Surrogate-model predictions

NiAl(110)/TiO2(110) (brookite type) interface by surrogate r2SCAN+rVV10 (remark: this method failed a lab check: a work of adhesion's change between two substrates) => work of separation 0.84 J/m²
film of Im-3m W(100) on P4/nmm CuMnAs(100) by surrogate r2SCAN+rVV10 => work of separation 3.9 J/m²
film of Fm-3m Ag(110) on Fm-3m NdS(100) by surrogate r2SCAN+rVV10 => work of separation 1.31 J/m²
film of P2_1/m Nb2Se3(10-1) on R-3m BaNiF6(10-10) by surrogate r2SCAN+rVV10 (remark: this method failed a lab check: work of separation) => work of separation 0.65 J/m²
film of P2_1/c Co2Al9(101) on P6_3/mmc PtSb(10-10) by surrogate r2SCAN+rVV10 => work of separation 2.05 J/m²
Pb(001)/B-type pentoxide-structured Nb2O5(111) interface by surrogate r2SCAN+rVV10 (remark: this method failed a lab check: a work of adhesion's change between two substrates) => work of separation 0.42 J/m²
film of Fdd2 Sr3As4(110) on Cmc2_1 Sr2Nb2O7(010) by surrogate r2SCAN+rVV10 => work of separation 0.67 J/m²
film of I4/m Ba2CaWO6(001) on C2/m Ga2O3(100) by surrogate r2SCAN+rVV10 => work of separation 1.48 J/m²
film of P2_1/m TaS3(10-2) on Pnma NiSi(011) by surrogate r2SCAN+rVV10 => work of separation 1.12 J/m²
film of Pnma Ir3Si4(100) on P6_3/m Si3N4(10-10) by surrogate r2SCAN+rVV10 (remark: this method failed a lab check: work of separation) => work of separation 2.76 J/m²
film of Pmmn TaNi3(001) on P-6m2 WC(11-20) by surrogate r2SCAN+rVV10 => work of separation 4.71 J/m²
P-3m1 ZrS2(0001) on P21/c Ba2Bi2O5(011) by surrogate r2SCAN+rVV10 => work of separation 0.4 J/m²